compound, symmetry, theory, intensity of the strongest IR band [km/mol]
Ta3SBr6Cl, P3m1, ML-r²SCAN+rVV10 and PBEsol+U, 286
barium cadmium fluoride Ba2Cd7F18, P-1, ML-r²SCAN, 753
Al4ZnCdTe2Se2S4, C2/c, ML-r²SCAN+rVV10 and r²SCAN, 914
Zn7NiSn4As8O32, P2_1, ML-r²SCAN, 2402